Compound  Symmetry  Case  Theory  Remark  ε(0/+1) − Ev [eV]
rhombohedral CaSn(BO3)2  R-3  N_O defect  ML-DFT-HSE06  further charges may be stable  1.59